Properties predicted by machine learning for known or invented materials (not simulated directly):

Lu2O3 (C2/m), F on O's site, in the growth that favours it most
functional: ML-r²SCAN with HSE06 band edges
remark: further charges may be stable
formation energy with Fermi level in mid gap: -1.4 eV

C19H17BrO2 (P21)
functional: ML-HSE
predicted band gap: 3.8 eV